Estimated by a model fitted to DFT

monoclinic hafnium oxide in #14, beryllium–copper defect pair (Be<sub>Hf</sub>–Cu<sub>i</sub>) by ML-predicted hybrid DFT (HSE06) (remark: shallow levels aren't counted) -> transition level above valence band (+1/0) 1.28 eV
aluminum nitride, indium–tellurium defect pair (In<sub>Al</sub>–Te<sub>N</sub>) by estimated hybrid DFT (HSE06) (remark: shallow levels aren't counted) -> transition level above valence band (+2/+1) 0.69 eV
gallium nitride, copper–fluorine defect pair (Cu<sub>Ga</sub>–F<sub>i</sub>) by estimated hybrid DFT (HSE06) (remark: shallow levels aren't counted) -> transition level above valence band (+1/0) 0.17 eV
alpha-quartz silica, beryllium–oxygen defect pair (Be<sub>Si</sub>–O<sub>i</sub>) by ML-predicted hybrid DFT (HSE06) (remark: shallow levels aren't counted) -> transition level above valence band (0/-1) 2.65 eV
3C-silicon carbide in #216, strontium–nickel defect pair (Sr<sub>Si</sub>–Ni<sub>i</sub>) by estimated hybrid DFT (HSE06) (remark: shallow levels aren't counted) -> transition level above valence band (+2/+1) 0.03 eV
monoclinic gallium oxide, gallium–indium defect pair (Ga<sub>O</sub>–In<sub>Ga</sub>) by estimated hybrid DFT (HSE06) (remark: shallow levels aren't counted) -> transition level above valence band (+1/0) 3.08 eV
IGZO in #10, manganese–titanium defect pair (Mn<sub>Zn</sub>–Ti<sub>In</sub>), modeled as an ordered alloy by ML-estimated hybrid DFT (HSE06) (remark: shallow levels aren't counted) -> transition level above valence band (+2/+1) 0.91 eV
C in Fd-3m, Y on C's site next to interstitial C by estimated hybrid DFT (HSE06) (remark: shallow levels aren't counted) -> transition level above valence band (0/-1) 3.35 eV
α-alumina in #167, chlorine–tin defect pair (Cl<sub>O</sub>–Sn<sub>Al</sub>) by ML-hybrid DFT (HSE06) (remark: shallow levels aren't counted) -> transition level above valence band (+2/0) 5.12 eV
beta-Si3N4 in P63/m, C on N's site next to I on N's site by ML-predicted hybrid DFT (HSE06) (remark: shallow levels aren't counted) -> transition level above valence band (+1/-1) 4.06 eV
A-lanthanum oxide, aluminum–chromium defect pair (Al<sub>La</sub>–Cr<sub>i</sub>) by ML-predicted hybrid DFT (HSE06) (remark: shallow levels aren't counted) -> transition level above valence band (0/-1) 4.66 eV
baddeleyite (zirconia), rhenium–nitrogen defect pair (Re<sub>Zr</sub>–N<sub>i</sub>) by surrogate hybrid DFT (HSE06) (remark: shallow levels aren't counted) -> transition level above valence band (+6/+5) 0.62 eV
HZO in #7, lanthanum–silicon defect pair (La<sub>Hf</sub>–Si<sub>O</sub>), modeled as an ordered alloy by ML-hybrid DFT (HSE06) (remark: shallow levels aren't counted) -> transition level above valence band (-2/-3) 3.83 eV
hafnon (hafnium silicate), magnesium–tin defect pair (Mg<sub>Si</sub>–Sn<sub>Si</sub>) by ML-hybrid DFT (HSE06) (remark: shallow levels aren't counted) -> transition level above valence band (0/-2) 1.63 eV